Estimates for ideal, clean interfaces

ZrGe(010)/Li<sub>2</sub>S(111) junction; estimated r²SCAN+rVV10 (remark: this method failed a lab check: work of separation); work of separation: 0.85 J/m²
NaBr(100)/SrMoO<sub>4</sub>(001) junction; estimated r²SCAN+rVV10; work of separation: 0.31 J/m²